These calculated values have been blurred a little, so none is exact.

Note that the approximate HSE metastable (2-/3-) charge transition level below the CBM for the Si_Hf–P_Si complex in zircon-type hafnium silicate is about 1.59 eV.
The table lists the approximate r²SCAN diffusional activation energy for vacancy-assisted diffusion of substitutional Co on Au sites in gold as 0.66 eV.
The entry for FeGa3 (001)/MgO (100) records the approximate r2SCAN+rVV10 with HSE06 band edges valence band lineup (FeGa3 measured from MgO) as 3.28 eV.
Modelling a Σ5(310) GB in Cu with interstitial S at site 1 and substitutional S at the expanded site with approximate r²SCAN, one finds that the segregation energy normalised per defect is -1.46 eV.
With approximate r2SCAN+rVV10 with HSE06 band edges, the Schottky barrier Φ_n for Ta (110) on a P (010) substrate (remark: this method failed a lab check: a barrier's change between two metals on one substrate) is about 0.49 eV.
Next is Ta diffusing interstitially in zinc oxide (charge state +3) (remark: In r2SCAN a form with the displaced host atom further from the guest, or the host further rearranged, lies up to 0.6 eV below the lowest compact form; In r2SCAN, at the highest saddle, a mostly filled level lies 0.18 eV above the host's conduction edge, so with that method's gap the defect may not hold this charge there), where approximate HSE puts the E_mig within the (0 0 1) plane at 1.52 eV.
If approximate r2SCAN+rVV10 with HSE06 band edges is used for the MoSeTe/MoxW1−xSe2 (x = 0.5) vdW heterojunction (remark: this method failed a lab check: barrier for holes), the resulting valence band lineup (Mo0.5W0.5Se2 measured from MoSeTe) is -0.3 eV.
The predicted ideal work of separation (W_sep) for a Bi12SiO20 (110)/cubic C (110) junction, using approximate r2SCAN+rVV10, is about 1.12 J/m2.
For a system consisting of Al on Ga's site next to interstitial O in beta-Ga2O3 (C2/m), the approximate HSE metastable (0/-) charge transition level below the CBM is 1.1 eV.
Evaluating the metastable (2-/3-) charge transition level above the VBM for the V_Ti–Nb_Ti complex in anatase titanium dioxide with approximate r²SCAN gives 0.44 eV.
Question: For Re migration by the vacancy mechanism in Ir (Fm-3m, fcc, on Ir's site, paired with a vacancy of Ir), what is the diffusional activation energy in approximate r²SCAN? Answer: 4.76 eV.
When F-43m BAs(110) on I4mm Pb2ZrTiO6(100) [perovskite (110)] is treated with approximate r2SCAN+rVV10, the ideal work of separation (W_sep) is 1.6 J/m2.
The (2+/0) charge transition level above the VBM obtained with approximate r²SCAN for the F_C–B_Si complex in 4H-silicon carbide (P63mc, no. 186) is about 1.50 eV.
